A fitted model's guesses (not simulated directly).

[ML-r²SCAN with hybrid band edges] Ba0.5Zr0.5O0.91N0.39/4H-SiC interface (remark: a learned potential made the glass; this method failed a lab check): ΔEc (Ba0.5Zr0.5O0.91N0.39 minus 4H-SiC) = 0.01 eV
[ML-RPBE] trigonal Ir4In3Ag (space group P-3, #147), (0001) slab: Ead of F using RPBE = 0.29 eV
[ML-r²SCAN+rVV10] Al–B–O–N glass (25.5 at.% Al, 21.7 at.% B, 16.9 at.% O and 35.9 at.% N) (remark: a learned potential made the glass): gravimetric density = 2.76 g/cc
[ML-DFT (r2SCAN)] amorphous Si52O40P8 oxide (remark: a learned potential made the glass): low-frequency dielectric constant = 4.31
[an ML model of a dielectric-dependent hybrid + spin-orbit coupling] PbZrO3/PbSnO3 heterostructure, strained to BaTiO3 (001) (remark: this method failed a lab check): ΔEc (PbSnO3 relative to PbZrO3) = -0.42 eV
[ML-r²SCAN+rVV10 with HSE06 band edges] CuInS2(110) with an AgInS2(110) overlayer: ΔEv (AgInS2 relative to CuInS2) = -0.39 eV
[ML-DFT (r2SCAN)] orthorhombic BiSbTe3 (space group Pnma, #62): predicted band gap = 0.83 eV
[ML-hybrid DFT (HSE06)] rhombohedral Sr2ZnAsN (space group R3, #146): predicted band gap = 1.47 eV
[ML-r²SCAN+U] monoclinic MgTiF6 (space group C2, #5): effective mass of electrons = 25.0 m_e
[ML-r²SCAN+rVV10] In26.9Al7Zr5.1O61 glass (remark: a learned potential made the glass): gravimetric density = 6.11 g/cc
[an ML model of a dielectric-dependent hybrid + spin-orbit coupling] β-(In0.25Ga0.75)2O3/β-Al1.25In0.5Ga0.25O3 heterostructure, strained to β-AlIn0.25Ga0.75O3 (001) (remark: this method failed a lab check): ΔEv (β-In0.5Ga1.5O3 relative to β-Al1.25In0.5Ga0.25O3) = 0.26 eV
[ML-DFT (r2SCAN)] tetragonal SrCaYBiO6 (space group P-4n2, #118), temp. 300 K: isotopically pure lattice thermal conductivity = 2.12 W m-1 K-1
[ML-r²SCAN+rVV10] CuAlTe2(110) with a CoSn2(101) overlayer (remark: this method failed a lab check): work of separation = 0.70 J m-2
[ML-r²SCAN+rVV10] Im-3m Nb(100) on Pnma PtSi(011) (remark: this method failed a lab check): work of separation = 3.95 J m-2
[ML-hybrid DFT (HSE06)] triclinic MgRu4Os2Al2Si7 (space group P-1, #2): predicted band gap = 0.77 eV
[ML-DFT (r2SCAN)] MoIr on HfSiO4 (remark: a learned potential made the glass): unrelaxed interfacial separation energy per unit area = 1.61 J m-2